| crystal | space group | theory | elastic constant (C11) [GPa] |
|---|---|---|---|
| EuScCo2As3 | P-3m1 | ML-r²SCAN | 167 |
| Rh3CuAl2 | P4/mmm | ML-r²SCAN | 327 |
| TaVMn2Ir2Si2 | P-4m2 | ML-r²SCAN | 431 |
| CaGa<sub>2</sub>Bi | Fm-3m | ML-r²SCAN | 62 |
| LiLa<sub>6</sub>In<sub>4</sub>AgRh<sub>6</sub> | Cmmm | ML-r²SCAN | 109 |
| TaInO<sub>3</sub> | P1 | ML-r²SCAN | 156 |
| Ca<sub>2</sub>BiMgS<sub>4</sub> | P2/m | ML-r²SCAN | 103 |
| AgPd<sub>2</sub>Cu<sub>2</sub> | Fmmm | ML-r²SCAN | 211 |
| Cs3YbNpPb2Se7 | P-6m2 | ML-r²SCAN+rVV10 | 60 |
| Zn<sub>6</sub>CuIn<sub>2</sub>N | C2/m | ML-r²SCAN | 131 |
| TaPdPtCu | I-4m2 | ML-r²SCAN | 286 |
| CuZn<sub>2</sub>MnS<sub>4</sub> | I-42m | ML-r²SCAN | 95 |
| CeMoO5 | C2/c | ML-r²SCAN | 114 |
| Rb<sub>2</sub>BaAu<sub>4</sub> | I-42d | ML-r²SCAN | 36 |
| Zn<sub>5</sub>Te<sub>5</sub>P<sub>2</sub>Se<sub>8</sub> | C222<sub>1</sub> | ML-r²SCAN+rVV10 | 59 |
| Zr<sub>2</sub>TiNi<sub>2</sub> | P6/mmm | ML-r²SCAN | 198 |